Neural-network predictions for possibly hypothetical materials

Sc5Ge3(0001) (P63/mcm) on top of Mg(0001) (P63/mmc)
functional: ML-r2SCAN+rVV10
ΔΦ (film relative to the substrate): -0.86 eV

Zr(10-11) (P63/mmc) on top of NdHg(110) (Pm-3m)
functional: ML-r2SCAN+rVV10
ΔΦ (film relative to the substrate): 0.40 eV

Y3Ge4(001) (Cmcm) on top of NbPd3(112) (I4/mmm)
functional: ML-r2SCAN+rVV10
ΔΦ (film relative to the substrate): -1.19 eV

Li(111) (Im-3m) on top of NbAs(001) (I41md), coincidence cell 2
functional: ML-r2SCAN+rVV10
ΔΦ (film relative to the substrate): -1.28 eV

Ti2Se(010) (Pnnm) on top of Co2FeAl(100) (Fm-3m)
functional: ML-r2SCAN+rVV10
ΔΦ (film relative to the substrate): -0.37 eV

Mo3Ge(100) (Pm-3n) on top of Au(111) (Fm-3m)
functional: ML-r2SCAN+rVV10
ΔΦ (film relative to the substrate): -1.15 eV

HfC(100) (Fm-3m) on top of TaP(103) (I41md)
functional: ML-r2SCAN+rVV10
ΔΦ (film relative to the substrate): -0.81 eV

P63/mmc Ti(0001) on P63/mcm Zr5Si3(10-10)
functional: ML-r2SCAN+rVV10
ΔΦ (film relative to the substrate): 0.79 eV

TaN(10-10) (P-62m) on top of YGe(010) (Cmcm), coincidence cell 3
functional: ML-r2SCAN+rVV10
ΔΦ (film relative to the substrate): 1.35 eV

FeCo(110) (Pm-3m) on top of Cu(100) (Fm-3m), coincidence cell 4
functional: ML-r2SCAN+rVV10
ΔΦ (film relative to the substrate): 0.41 eV

Cmcm NbB(010) on Fd-3m Ti2C(110), fit 3
functional: ML-r2SCAN+rVV10
ΔΦ (film relative to the substrate): 0.37 eV

PtSn(10-10) (P63/mmc) on top of TiB2(0001) (P6/mmm), coincidence cell 3
functional: ML-r2SCAN+rVV10
ΔΦ (film relative to the substrate): -0.38 eV

Hf(10-11) (P63/mmc) on top of Al(111) (Fm-3m), coincidence cell 2
functional: ML-r2SCAN+rVV10
ΔΦ (film relative to the substrate): -0.08 eV

PaAs2(001) (P4/nmm) on top of CuAl2(110) (I4/mcm)
functional: ML-r2SCAN+rVV10
ΔΦ (film relative to the substrate): 0.14 eV

TiAlN2(001) (P4/mmm) [rock salt (100)] on top of Cu(110) (Fm-3m), coincidence cell 2
functional: ML-r2SCAN+rVV10
ΔΦ (film relative to the substrate): -2.91 eV

Ti(0001) (P63/mmc) on top of CoSn(0001) (P6/mmm)
functional: ML-r2SCAN+rVV10
ΔΦ (film relative to the substrate): 0.05 eV

MnPd(001) (P4/mmm) on top of MgAg(110) (Pm-3m)
functional: ML-r2SCAN+rVV10
ΔΦ (film relative to the substrate): 0.41 eV

Cu3Al(021) (Pmmn) on top of Nb3Te4(10-10) (P63/m)
functional: ML-r2SCAN+rVV10
ΔΦ (film relative to the substrate): 1.17 eV

W5Si3(110) (I4/mcm) on top of Cu6Sn5(110) (C2/c)
functional: ML-r2SCAN+rVV10
ΔΦ (film relative to the substrate): 0.27 eV

Li(110) (Im-3m) on top of InTe(111) (Fm-3m)
functional: ML-r2SCAN+rVV10
ΔΦ (film relative to the substrate): -1.13 eV

Pnnm Pd2B(110) on P-3m1 TiSe2(0001)
functional: ML-r2SCAN+rVV10
ΔΦ (film relative to the substrate): -1.11 eV

Ti3B4(001) (Immm) on top of MoP(10-10) (P-6m2)
functional: ML-r2SCAN+rVV10
ΔΦ (film relative to the substrate): -1.56 eV

CoGa(110) (Pm-3m) on top of Cr(110) (Im-3m)
functional: ML-r2SCAN+rVV10
ΔΦ (film relative to the substrate): 0.14 eV

IrO2(110) (P42/mnm) on top of Nb6C5(11-1) (C2/m)
functional: ML-r2SCAN+rVV10
ΔΦ (film relative to the substrate): 2.45 eV

ScAs(100) (Fm-3m) on top of Cu(110) (Fm-3m)
functional: ML-r2SCAN+rVV10
ΔΦ (film relative to the substrate): -0.21 eV

LaMg(110) (Pm-3m) on top of Au(111) (Fm-3m)
functional: ML-r2SCAN+rVV10
ΔΦ (film relative to the substrate): -1.89 eV

Pt(100) (Fm-3m) on top of Pt(111) (Fm-3m)
functional: ML-r2SCAN+rVV10
ΔΦ (film relative to the substrate): -0.01 eV

Sc2C(0001) (P-3m1) on top of NbN(10-10) (P-6m2)
functional: ML-r2SCAN+rVV10
ΔΦ (film relative to the substrate): -1.42 eV

La2BiO2(101) (I4/mmm) on top of CoPt(001) (P4/mmm)
functional: ML-r2SCAN+rVV10
ΔΦ (film relative to the substrate): -1.89 eV

TiB2(0001) (P6/mmm) on top of W(100) (Im-3m)
functional: ML-r2SCAN+rVV10
ΔΦ (film relative to the substrate): 1.46 eV

P213 PtAl(100) on Pm-3m LuPd(110)
functional: ML-r2SCAN+rVV10
ΔΦ (film relative to the substrate): 1.06 eV

Fm-3m Pt(100) on Pm-3m TaIr3(111)
functional: ML-r2SCAN+rVV10
ΔΦ (film relative to the substrate): 0.40 eV